ML estimates for possibly hypothetical materials:

With ML-r2SCAN, we obtain for Al$_8$Ga$_{21}$B$_3$Pd$_{32}$ (space group I4/mmm) an interband ε2 (5 eV) of 7.1.
Calculations on Al$_2$ZnAu$_4$Zr (space group R$\bar{3}$m) with ML-r2SCAN yield an interband ε2 (5 eV) of 6.5.
With ML-r2SCAN, we obtain for Sb2Ni4Cu (space group R-3m) an interband ε2 (5 eV) of 9.
Calculations on RhMn$_4$ (space group Immm) with ML-r2SCAN yield an interband ε2 (5 eV) of 8.1.
With ML-r2SCAN, we obtain for Y$_6$Si$_2$BiSe$_3$ (space group Ima2) an interband ε2 (5 eV) of 8.0.
With ML-r2SCAN, we obtain for Pd$_8$BaSi$_2$ (space group C2/m) an interband ε2 (5 eV) of 5.1.
With ML-r2SCAN, we obtain for ZnPtYb (space group P$\bar{6}$2m) an interband ε2 (5 eV) of 5.2.
Calculations on Pd$_2$Ag$_2$CuScZr (space group P4/mmm) with ML-r2SCAN yield an interband ε2 (5 eV) of 9.
With ML-r2SCAN, we obtain for RhLa$_2$Ge (space group Amm2) an interband ε2 (5 eV) of 7.9.
With ML-r2SCAN, we obtain for Y3Cu3Ga8 (space group C2/m) an interband ε2 (5 eV) of 7.9.
Calculations on Al$_4$Zr$_3$Sc (space group R$\bar{3}$m) with ML-r2SCAN yield an interband ε2 (5 eV) of 8.1.
Calculations on Rh$_3$RuSn$_4$Fe$_6$Y$_2$ (space group C2/m) with ML-r2SCAN yield an interband ε2 (5 eV) of 7.8.
With ML-r2SCAN, we obtain for Zn$_4$CuNi$_3$ (space group Pmm2) an interband ε2 (5 eV) of 8.1.
Calculations on PdGa2 (space group Fm-3m) with ML-r2SCAN yield an interband ε2 (5 eV) of 5.3.
Calculations on RhFeRu (space group Imma) with ML-r2SCAN yield an interband ε2 (5 eV) of 6.9.
With ML-r2SCAN, we obtain for AgPdYSr (space group F$\bar{4}$3m) an interband ε2 (5 eV) of 5.5.
Calculations on CuTiPt$_2$Y$_4$ (space group P1) with ML-r2SCAN yield an interband ε2 (5 eV) of 7.5.
Calculations on Ba2Ir2O7 (space group Fd-3m) with ML-r2SCAN yield an interband ε2 (5 eV) of 3.5.
Calculations on Bi$_6$La$_3$As$_4$O$_2$ (space group Cmce) with ML-r2SCAN+rVV10 yield an interband ε2 (5 eV) of 7.1.
With ML-r2SCAN, we obtain for TiNb$_3$C$_4$ (space group Cmmm) an interband ε2 (5 eV) of 13.
With ML-r2SCAN, we obtain for Ag$_2$Ni$_3$Sc (space group P6/mmm) an interband ε2 (5 eV) of 5.3.
Calculations on Cu2ZnC (space group R3m) with ML-r2SCAN yield an interband ε2 (5 eV) of 7.2.
Calculations on Zn$_{12}$CuPd$_3$ (space group P4/mmm) with ML-r2SCAN yield an interband ε2 (5 eV) of 6.2.
Calculations on RuVY$_3$ (space group C2/m) with ML-r2SCAN yield an interband ε2 (5 eV) of 6.1.